Estimated by a model fitted to DFT

BaAg2(011) with a NbPd3(101) overlayer by estimated r2SCAN+rVV10 -> interface separation energy 2.3 J/m²
Nb3Te4(10-10) with a tetragonal MoO2(001) overlayer by estimated r2SCAN+rVV10 -> interface separation energy 1.4 J/m²